In place of calculations or measurements, all entries below give a machine-learned model's estimate of what the named method would yield. Some random noise has been added.

The ML-predicted HSE06 result for the complex binding energy (sum of the two neutral formation energies minus that of the neutral pair) of the F_Si substitutional defect with the Cr_Si substitutional defect as its nearest neighbour in Si (Fd-3m) is 2.4 eV.
Here the incremental interstitial binding energy for the vanadium interstitial added to a cluster of one Si substituted next to a vacancy in Ge (Fd-3m) (remark: all defects neutral) is given by ML-predicted HSE06 as about 3.9 eV.
The ML-predicted r2SCAN number for the relaxed work of adhesion of the Ag(111)/LaScO3(001) (orthorhombic perovskite structure) interface with a sheet density of 1.1e15 H atoms per cm² (remark: not checked against measurements) is 0.3 J/m2.
Property: film-substrate work of separation (including relaxation, with the impurity remaining on the surface where it is more stable); system: the interface between NiAl(110) and fluorite-type CoSi2(111) containing S at a coverage of 0.62 ML (remark: not checked against measurements); ML-predicted r2SCAN value: 0.9 J/m2.
